Properties predicted by machine learning for materials that may not exist (not first-principles results)

At the ML-r2SCAN meta-GGA level, AgRbSnS$_{3}$ (space group Cmcm, No. 63) shows an electron band mass of 0.275 m_0.

At the ML-r2SCAN meta-GGA level, crystalline MoAgN$_{2}$/amorphous HfO$_{2}$ (remark: a learned potential made the glass; this method failed a lab check) shows a metal gate effective work function of 4.28 eV.

According to ML-r2SCAN+rVV10, a neutral Ga-site vacancy in Ga$_{4}$Sb$_{3}$P (space group P-43m, No. 215) (gallium-rich environment) has an energy of formation of 2.34 eV.

At the ML-r2SCAN meta-GGA level, P/Se site exchange in Sr$_{2}$P$_{2}$Se$_{6}$ (space group P2$_{1}$/c, No. 14) (charge: 0) shows an energy cost of swapping two nearby atoms of 3.79 eV.

At the ML-r2SCAN+rVV10 with HSE06 band edges level, a Cl-for-Se substitution in InAlSe$_{3}$ (space group Cc, No. 9) (remark: further charges may be stable) shows a trap level E$_{t}$ − E$_{v}$ (0/+) of 1.73 eV.

At the ML-r2SCAN meta-GGA level, a-ZnZrSi (atomic ratio Zn:Zr:Si = 43:40:17) (remark: a learned potential made the glass) shows a density of 6.46 g/cm3.

At the ML model of a dielectric-dependent hybrid + spin-orbit coupling level, the interface of β-Al$_{0.25}$Ga$_{1.75}$O$_{3}$ with β-Ga$_{2}$O$_{3}$, coherently strained to (010)-oriented β-Al$_{1.25}$Ga$_{0.75}$O$_{3}$ (remark: this method failed a lab check) shows a valence-band offset (β-Al$_{0.25}$Ga$_{1.75}$O$_{3}$ minus β-Ga$_{2}$O$_{3}$) of 0.04 eV.

At the ML-r2SCAN+rVV10 with HSE06 band edges level, As on S's site in InSiS3 (space group C2/m) (remark: further charges may be stable) shows a trap level E$_{t}$ − E$_{v}$ (-/0) of 0.86 eV.

At the ML-r2SCAN+rVV10 level, I41/amd Sn(110) on Pm-3m NiAl(110) (remark: this method failed a lab check) shows a W$_{sep}$ of 1.87 J/m^2.

According to ML-r2SCAN meta-GGA, amorphous Si84Sc11Se5 oxynitride with 21% N (remark: a learned potential made the glass) has a formation energy per atom of -2.50 eV/atom.

At the ML-r2SCAN meta-GGA level, a (011) slab of Ca$_{2}$NiRhGa (space group Imm2, No. 44) shows a work function Φ of 2.86 eV.

At the ML-r2SCAN+rVV10 level, amorphous Zn34Ag25Te23Si18 oxide (remark: a learned potential made the glass) shows a density of 5.45 g/cm3.

At the ML-r2SCAN+U level, Sr$_{2}$ScCrO$_{6}$ (space group R-3, No. 148) (remark: without LO-TO splitting) shows a highest optical phonon frequency at Γ of 799 cm^-1.

According to ML-r2SCAN with hybrid band edges, the amorphous In$_{0.8}$Zn$_{0.2}$N$_{1.4}$/4H-SiC insulator-semiconductor interface (remark: a learned potential made the glass; this method failed a lab check) has a conduction-band offset (In$_{0.8}$Zn$_{0.2}$N$_{1.4}$ minus 4H-SiC) of -1.85 eV.

At the ML-r2SCANh level, AgLaTe$_{2}$ (space group P2$_{1}$2$_{1}$2$_{1}$, No. 19) (remark: without LO-TO splitting) shows a highest optical phonon frequency at Γ of 155 cm^-1.

According to ML-r2SCAN+rVV10, TiGe$_{2}$ (010) on BaTiF$_{6}$ (01-12) (remark: this method failed a lab check) has a W$_{sep}$ of 0.45 J/m^2.

According to ML-r2SCAN+U, Co2IrO5 (space group I4/mmm) has an E$_{f}$ of -0.94 eV/atom.

At the ML-HSE06 hybrid DFT level, Al$_{4}$CdSb$_{2}$TeAs$_{2}$ (space group I-4, No. 82) shows an estimated band gap E$_{g}$ of 1.92 eV.

At the ML-r2SCAN meta-GGA level, KNaO$_{2}$ (space group P6$_{3}$/mmc, No. 194) shows an effective mass of holes of 5.6 m_0.

At the ML-r2SCAN meta-GGA level, a dilute Te solute in Cr (space group Im-3m) shows an impurity solution energy relative to its pure element of 2.24 eV.

At the ML-r2SCAN with HSE06 band edges level, Ta$_{2}$C/Ge (110) (remark: this method failed a lab check) shows a φ$_{Bn}$ of 0.41 eV.

At the ML-r2SCAN+rVV10 level, monoclinic KLiBiCl5 (space group #15) shows an effective mass of holes of 2.17 m_0.

According to ML-r2SCAN meta-GGA, SrCu$_{2}$InSn (space group P4/nmm, No. 129) has a bulk modulus of 64 GPa.

According to ML-r2SCAN+rVV10, a (100) slab of SrZrP (space group P4/nmm, No. 129) has a work function Φ of 3.04 eV.

At the ML-r2SCAN meta-GGA level, BeCd$_{2}$ZnTe$_{4}$ (space group I-42m, No. 121) shows a shear modulus μ of 20.6 GPa.

According to ML-r2SCAN+rVV10, glassy Zr$_{24}$Ta$_{8}$O$_{68}$ (remark: a learned potential made the glass) has a modulus of elasticity in tension of 129 GPa.

At the ML-r2SCAN+U level, Al3CoO6 (space group R-3c) shows an effective mass of holes of 4.4 m_0.

At the ML-HSE06 hybrid DFT level, a H interstitial in Ca$_{2}$GeO$_{3}$ (space group P2$_{1}$2$_{1}$2$_{1}$, No. 19) (remark: further charges may be stable) shows a trap level E$_{t}$ − E$_{v}$ (0/+) of 1.92 eV.

At the ML-r2SCAN with HSE06's shift level, glassy Nb$_{17.6}$Al$_{11.8}$Ta$_{2.6}$O$_{68.1}$ (remark: a learned potential made the glass; this method failed a lab check) shows an estimated Tauc optical gap of 4.34 eV.

At the ML-HSE06 hybrid DFT level, Rb2MnO3 (space group Pnma) shows an estimated band gap E$_{g}$ of 2.72 eV.

According to ML-r2SCAN with hybrid band edges, amorphous Ti0.8Zr0.2O2 on monolayer WSe2 (remark: a learned potential made the glass; this method failed a lab check) has a conduction-band offset (Ti$_{0.8}$Zr$_{0.2}$O$_{2}$ minus WSe$_{2}$) of -0.20 eV.

According to ML-HSE06 hybrid DFT, BaHo$_{2}$Ge$_{2}$ (space group P4$_{1}$, No. 76) (remark: 4f levels left out) has an estimated band gap E$_{g}$ of 0.34 eV.